| crystal | space group | case | functional | remark | result |
|---|---|---|---|---|---|
| TeS | Pnma | Sb on Te's site | ML-DD-RSH-CAM | further charges may be stable | ε(0/-) − E_v 0.27 eV |
| cubic SrCl2(110) covered by tetragonal InGaP2(100) [zincblende (110)] | - | - | ML-r2SCAN+rVV10 with HSE06 band edges | - | valence band offset E_v(film) − E_v(substrate) 3.24 eV |